A fitted model's guesses

According to ML-r2SCAN+rVV10 with HSE06 band edges, a cubic AuZn (110) contact to cubic SrZrO₃ (100) (remark: this method failed a lab check) has a Schottky barrier height for electrons of 1.9 eV.

According to ML-r²SCAN, Ga4 La6 Ru2 Sn3 Y1 (space group Amm2) has a plasma frequency of 1.9 eV.

According to ML-HSE06, a Te-on-F substitution (Te_F) in orthorhombic Li₃AlF₆ (remark: further charges may be stable) has a (+1/0) level relative to the valence band maximum of 4.5 eV.

At the ML-r2SCAN+U level, the strontium iron iridium oxide SrFeIrO₆ (space group P312) (remark: without LO-TO splitting) shows a top zone-centre optical mode of 700 cm^-1.